Mg3(PO4)2 (Cmce) | ML-r2SCAN | universal elastic anisotropy index 0.177
tetragonal CuRb$_{2}$Cl$_{5}$ (I4mm) | ML-r²SCAN+rVV10 shifted to the HSE06 gap | long-wavelength refractive-index anisotropy 1.19
trigonal ErP$_{3}$O$_{9}$ (P3m1) | ML-r²SCAN+rVV10 | Poisson ratio 0.281
monoclinic Nb$_{4}$Zr$_{6}$As$_{2}$O$_{27}$ (P2$_{1}$), at T = 300 K | ML-r2SCAN | four-phonon scattering as a percentage of all scattering of heat-carrying phonons 15.1
triclinic NaCa$_{7}$O$_{16}$ (P1) | ML-r²SCAN shifted to the HSE06 gap | theoretical maximum power conversion efficiency of a 0.5 μm thick solar cell from direct absorption 4.7 %
orthorhombic Ca$_{5}$Sb$_{4}$ (Cmce) | ML-r2SCAN | volume-normalised absorption cross-section of a small spherical particle in water over 700–1350 nm 1.38 μm²/μm³
Ca3Fe2Si4 (C2/m) | ML-r2SCAN | predicted band gap in the presence of spin-orbit coupling 0.00 eV
Rh2Ge9 (Pc) | ML-r2SCAN | L* (CIELAB colour) 78.6